Learned estimates of DFT results for materials that may not exist (not first-principles results)

At the ML-hybrid DFT (HSE06) level, Hᵢ in Cu₂MoO₄ [P1̄] (remark: further charges may be stable) shows a (0/+1) level relative to the valence band maximum of 0.99 eV.
At the ML-hybrid DFT (HSE06) level, Mn(Ga) in copper gallium telluride [I4̄2d] (remark: further charges may be stable) shows a (0/+1) level relative to the valence band maximum of 0.01 eV.